However they are worded, all statements below give machine-learned estimates of the named method's results, not calculations or measurements. Some random noise has been added.

The bulk-to-interface segregation energy obtained with estimated r2SCAN for interstitial Ni placed at the CoSi (FeSi type)-on-Si(110) interface (remark: an idealized interface) is -2.5 eV.
The estimated r2SCAN functional places the bulk-to-interface transfer energy (dopant energy at the best interface site minus that in the semiconductor) for Pd3B on Si(001) with interstitial H at the interface (remark: an idealized interface) at -1.1 eV.
The segregation energy (energy change on moving the dopant from inside the semiconductor to its most stable interface site) that estimated r2SCAN assigns to Si at a site normally held by Ge at the interface of Ge(110) with an overlayer of CaGe (remark: an idealized interface) is -0.1 eV.
Q: What is the estimated r2SCAN interfacial dopant segregation energy for an interface between Pt2Si (ThH2 type) and Si(110) containing an interstitial Na atom (remark: an idealized interface)? A: about -0.7 eV.
This section concerns one S atom in place of a host Si atom located at the Si(001)/PdGe boundary (remark: an idealized interface), whose interface segregation energy in estimated r2SCAN is -2.1 eV.
The estimated r2SCAN data give the segregation energy (best interface site versus semiconductor bulk, negative values favour pile-up) for P occupying one Si site at the interface of WNi4 (relaxed from COD 1523560) on Si(110) (remark: an idealized interface) as about -1.42 eV.
Estimated r2SCAN puts the energy of segregation (dopant at the optimal interface site minus dopant in the semiconductor) for the Cu/Ge(001) heterointerface hosting one Mg atom in place of a host Ge atom (remark: an idealized interface) at -1.47 eV.
The estimated r2SCAN functional places the interfacial segregation energy for one Cl atom in an interstitial position placed at the ZrGe (FeB type)-on-Ge(110) interface (remark: an idealized interface) at about -2.76 eV.
In estimated r2SCAN, the dopant segregation energy (best interface site relative to the semiconductor interior, negative if the interface is preferred) associated with Bi on a host lattice site at the junction of Eu (bcc) and Si(001) (remark: an idealized interface) is about -0.84 eV.
If estimated r2SCAN is used for As substituting for Ge at the buried interface of EuSi2 (ThSi2 type)-covered Ge(110) (remark: an idealized interface), the resulting segregation energy (dopant energy at the best interface site minus that inside the semiconductor) is -1.80 eV.
Entry for Al substituting for Si at the interface of Zr5Ge3 on Si(001) (remark: an idealized interface): estimated r2SCAN segregation energy per atom (most stable interface position minus a position inside the semiconductor) = -2.1 eV.
At the estimated r2SCAN level, the best-site segregation energy (interface minus semiconductor interior) for substitutional Sb on the Si site located at the Si(001)/Pd5B2 boundary (remark: an idealized interface) is -1.20 eV.
The short answer is that the estimated r2SCAN interfacial dopant segregation energy for the Sn-on-Si substitution at the plane of contact between Rh2Sn (relaxed from COD 1522864) and Si(111) (remark: an idealized interface) is -0.1 eV.
With the estimated r2SCAN functional, the best-site segregation energy for one Ag atom in an interstitial position at the interface of ZrGe on Si(111) (remark: an idealized interface) works out to -1.2 eV.
The short answer is that the estimated r2SCAN dopant segregation energy for S at an interstitial site where Sc5Si3 meets Ge(001) (remark: an idealized interface) is about -4.40 eV.
